Surrogate-model predictions

With surrogate HSE06, we obtain for a single C atom replacing W next to Cl occupying one Se site in 2H-WSe2 (space group P63/mmc) (remark: shallow levels aren't counted) a +1/0 thermodynamic level (from VBM) of 0.02 eV.
With ML-predicted HSE06, we obtain for a C_i interstitial beside silicon at a hafnium site in monoclinic HfO2 (space group P21/c) (remark: shallow levels aren't counted) a position of the +2/+1 level above the VBM of 3.27 eV.
Calculations on Cr on C's site next to Mg on Si's site in 4H-SiC with ML-estimated HSE06 (remark: shallow levels aren't counted) yield a ε(+2/+1) − E_V of 0.41 eV.
Calculations on a Mo atom occupying a Zn site next to a Cu atom at an interstitial site in cubic ZnS with ML-estimated HSE06 (remark: shallow levels aren't counted) yield a location of ε(0/-1) above the valence band edge of 2.93 eV.
With ML-predicted HSE06, we obtain for an extra N atom between lattice sites and the Mg-on-Si substitution side by side in α-quartz SiO2 (remark: shallow levels aren't counted) a +2/+1 ionization level above the VBM of 0.56 eV.
With estimated HSE06, we obtain for a nearest-neighbor pair of an iron atom at an interstitial site and interstitial iron in diamond cubic Si (space group Fd-3m) (remark: shallow levels aren't counted) a (+2/+1) level measured from the valence band maximum of 0.39 eV.
With surrogate HSE06, we obtain for Se occupying one O site and As at a site normally held by Mg on neighbouring sites in MgO (space group Fm-3m) (remark: shallow levels aren't counted) a E(+3/+2) − E_VBM of 2.2 eV.
With estimated HSE06, we obtain for a Ni_i interstitial beside B on the C site in C (space group Fd-3m) (remark: shallow levels aren't counted) a (0/-1) level measured from the valence band maximum of 3.59 eV.
With estimated HSE06, we obtain for an extra, interstitial C atom beside a vacancy on the Sc site in bixbyite Sc2O3 (remark: shallow levels aren't counted) a transition level above valence band (-1/-2) of 4.28 eV.
Calculations on nitrogen at a fluorine site beside aluminum at a calcium site in CaF2 (space group Fm-3m) with ML-estimated HSE06 (remark: shallow levels aren't counted) yield a 0/-1 level, VBM-referenced of 4.53 eV.
Calculations on Sb on In's site next to a vacancy of In in bixbyite In2O3 (space group Ia-3) with ML-HSE06 (remark: shallow levels aren't counted) yield a +3/+2 ionization level above the VBM of 0.13 eV.
With estimated HSE06, we obtain for F at an O site next to Ti on the Y site in bixbyite Y2O3 (remark: shallow levels aren't counted) a +1/0 thermodynamic level (from VBM) of 4.61 eV.
With surrogate HSE06, we obtain for the Ag_Zr-Ag_Zr complex in HfZrO4 (space group Pc) (an ordered alloy) (remark: shallow levels aren't counted) a E(-2/-3) − E_VBM of 1.72 eV.
With ML-predicted HSE06, we obtain for a B_In substitution next to a Cl atom occupying a P site in zinc-blende InP (remark: shallow levels aren't counted) a transition level above valence band (+2/0) of 1.05 eV.
With ML-estimated HSE06, we obtain for one Mn atom in an interstitial position adjacent to the V_Al defect in θ-Al2O3 (remark: shallow levels aren't counted) a location of ε(+2/+1) above the valence band edge of 1.14 eV.
Calculations on the Re_Ga-O_i complex in CuAu-I ordered InGaAs2 (an ordered alloy) with ML-predicted HSE06 (remark: shallow levels aren't counted) yield a E(+2/+1) − E_VBM of 0.12 eV.